ML-r²SCAN+rVV10 predicts that Be2Zn2TeSe3 (space group C2) has a bulk modulus divided by modulus of rigidity of 1.73.
ML-r2SCAN meta-GGA gives LaAg2SiP (space group I4mm, No. 107) a bulk modulus divided by modulus of rigidity of 1.97.
ML-r2SCAN meta-GGA gives AlPd6Sc (space group P4/mmm, No. 123) a bulk modulus divided by modulus of rigidity of 3.15.
ML-r²SCAN+U gives Mn2GaRu3O8 (space group R-3m) a bulk modulus divided by modulus of rigidity of 3.32.